Within ML-r²SCAN, ScMg2Ru [P4mm] is found to have an energy of formation of -0.28 eV per atom.